We used a machine-learned model to estimate what the named method would give for every value below; these are not calculations or measurements. Some random noise has been added.

Property: interface segregation energy; system: substitutional Zn on the Ge site sitting between the V3Si film and the Ge(001) surface (remark: an idealized interface); ML-r2SCAN value: -0.9 eV.
In the ML-r2SCAN description of substitutional P where ScSn2 meets Si(110) (remark: an idealized interface), the segregation energy (minimum dopant energy over interface sites minus its energy within the semiconductor) is -0.90 eV.
In this work, the segregation energy (energy change on moving the dopant from inside the semiconductor to its most stable interface site) for C on a host lattice site placed at the amorphous La0.8Si0.2O1.6-on-Si(001) interface (remark: an idealized interface; a learned potential made the glass) at the ML-r2SCAN level is about -0.2 eV.
Our ML-r2SCAN estimate of the best-site segregation energy (interface minus semiconductor interior) for one Zr atom in an interstitial position at the interface of Si(001) with an overlayer of Hf2Cu (remark: an idealized interface) is -4.0 eV.
Within the ML-r2SCAN approximation, the interface segregation energy (referenced to the dopant inside the semiconductor, negative if the best interface site attracts it) for NiSi2 on SiGe(001) with substitutional S on the Si site at the interface (remark: an idealized interface) takes the value -1.46 eV.
Note on the N interstitial at the interface that Ge(110) forms with Nb2AlC (MAX phase) (remark: an idealized interface): energy of segregation (dopant at the optimal interface site minus dopant in the semiconductor) with ML-r2SCAN is -2.74 eV.
ML-r2SCAN segregation energy (minimum dopant energy over interface sites minus its energy within the semiconductor) for a single Bi atom replacing Ge where Ca meets Ge(001) (remark: an idealized interface): -1.63 eV.
The ML-r2SCAN value of the best-site segregation energy for substitutional Al on the Si site sitting between the Rh2Sn film and the Si(111) surface (remark: an idealized interface) is -1.7 eV.
Question: For the amorphous Lu2O3/Ge(001) interface with substitutional Sn on the Ge site (remark: an idealized interface; a learned potential made the glass), what is the segregation energy (final minus initial energy as the dopant leaves the semiconductor interior for the best interface site) in ML-r2SCAN? Answer: -0.05 eV.
For the best-site segregation energy of ZrGe2 (C49) on SiGe(001) with the Se-on-Si substitution at the interface (remark: an idealized interface), ML-r2SCAN yields -1.30 eV.
Evaluating the segregation energy (negative when the best interface site is more stable than a site inside the semiconductor) for the N-on-Si substitution at the interface that SiGe(001) forms with Rh2Ge (remark: an idealized interface) with ML-r2SCAN gives -1.7 eV.
Modelling Te on a host lattice site located at the SiGe(001)/amorphous Si0.6Ca0.4O1.16N0.29 boundary (remark: an idealized interface; a learned potential made the glass) with ML-r2SCAN, one finds that the segregation energy (final minus initial energy as the dopant leaves the semiconductor interior for the best interface site) is about -1.0 eV.
Entry for an interface between amorphous Y0.6B0.4O1.5 and Si(001) containing the Cu_i defect (remark: an idealized interface; a learned potential made the glass): ML-r2SCAN bulk-to-interface segregation energy = 0.15 eV.
